Machine-learning estimates, not calculations

[estimated HSE06] 4H-SiC, one Cl atom in an interstitial position immediately neighbouring Cr at an interstitial site: binding energy (attraction positive) for Cl_i(-1) + Cr_i(0) → Cl_i–Cr_i(-1) = 0.97 eV
[estimated HSE06] monoclinic ZrO2, In on Zr's site next to Na on Zr's site: complex binding energy with E_F at the conduction band's bottom = -0.44 eV
[estimated HSE06] α-Al2O3 [R-3c], nearest-neighbor pair of a niobium atom occupying an aluminum site and lanthanum on the aluminum site: fixed-charge binding energy for La_Al(0) + Nb_Al(+1) → La_Al–Nb_Al(+1) = 0.31 eV
[surrogate HSE06] polar orthorhombic HfO2 [Pca21], Ba on Hf's site next to interstitial Na: Fermi-level-dependent binding energy at the conduction band's bottom = 0.41 eV
[ML-estimated HSE06] wurtzite GaN, nearest-neighbour pair of a single Ge atom replacing Ga and the O_i defect: binding energy associated with Ge_Ga(+1) + O_i(0) → Ge_Ga–O_i(+1) = 0.06 eV
[estimated HSE06] monoclinic Ga2O3, As on O's site next to Hf on Ga's site (remark: shallow levels aren't counted): E(+4/+2) − E_VBM = 1.3 eV
[surrogate HSE06] α-quartz SiO2, interstitial Cu with Li occupying one Si site as its nearest neighbour (remark: shallow levels aren't counted): transition level above valence band (-1/-2) = 4.37 eV